Surrogate-model predictions

{"formula": "BaF₂(110) (Fm3̄m) on Zn₂V₂O₇(110) (C2/m)", "xc": "ML-predicted r2SCAN+rVV10", "work of interfacial separation [J/m^2]": 0.6}
{"formula": "Ta₂AlC(0001) (P6₃/mmc) on TaN(100) (Fm3̄m)", "xc": "ML-predicted r2SCAN+rVV10", "work of interfacial separation [J/m^2]": 4.1}
{"formula": "Ir₂P(100) (Fm3̄m) on CuAl(001) (C2/m)", "xc": "ML-predicted r2SCAN+rVV10", "work of interfacial separation [J/m^2]": 5.9}
{"formula": "P4/nmm CaHI(001) on Pnma GeSe(001)", "xc": "ML-predicted r2SCAN+rVV10", "work of interfacial separation [J/m^2]": 0.1}
{"formula": "ZnGa₂O₄(100) (Fd3̄m) on Sr₂In₂O₅(100) (Ima2)", "xc": "ML-predicted r2SCAN+rVV10", "work of interfacial separation [J/m^2]": 3.5}
{"formula": "BaGeF₆(101̄0) (R3̄m) on NdAlO₃(112̄0) (R3̄c)", "xc": "ML-predicted r2SCAN+rVV10", "work of interfacial separation [J/m^2]": 0.7}
{"formula": "Sr₂ZnN₂(001) (I4/mmm) on ZrO₂(100) (P4₂/nmc)", "xc": "ML-predicted r2SCAN+rVV10", "work of interfacial separation [J/m^2]": 1}
{"formula": "Fm-3m Au(110) on Im-3m V(110)", "xc": "ML-predicted r2SCAN+rVV10", "work of interfacial separation [J/m^2]": 4}
{"formula": "AlGaN₂(100) (Pmc2₁) [wurtzite (11-20)] on NiSi₃P₄(100) (I4̄2m)", "xc": "ML-predicted r2SCAN+rVV10", "work of interfacial separation [J/m^2]": 1.4}
{"formula": "film of Ba(110) on B-terminated aluminium diboride-type MgB₂(0001)", "xc": "ML-predicted r2SCAN+rVV10", "remark": "this method has passed no lab check, and failed one on pairs that react", "work of separation (WoS) [J/m^2]": 2.9}
{"formula": "P-3m1 Ti2O(0001) on Cmcm Pd3Te2(110)", "xc": "ML-predicted r2SCAN+rVV10", "work of interfacial separation [J/m^2]": 4.2}
{"formula": "Ag(111) (Fm3̄m) on V₃Sn(100) (Pm3̄n)", "xc": "ML-predicted r2SCAN+rVV10", "work of interfacial separation [J/m^2]": 2.3}